Formula, Space group, System, Theory, Remark, Result
"BaSnF₆(101̄0) covered by TaSb₂(201̄), coincidence cell 4", -, -, ML-r2SCAN+rVV10 with HSE06 band edges, this method failed a lab check, n-type Schottky barrier 1.4 eV
Ca₂BiTaO₆, No. 36, carbon at the bismuth position, ML-PBE0, further charges may be stable, (+/0) CTL above the VBM 3.0 eV
Nb2SnPbSe3S2, P-1, -, ML-r2SCAN, -, bulk modulus B 46 GPa
Nd₄Bi₃Sb, No. 221, (3 1 0)-oriented surface, ML-r2SCAN+rVV10, -, surface formation energy 0.8 J/m²